BeCrW2O8 in C2/c by ML-r2SCAN+U => hole mass 7.2 m_e
InAl2N3 in P63mc by ML-DD-RSH-CAM with spin-orbit coupling => estimated band gap 3.27 eV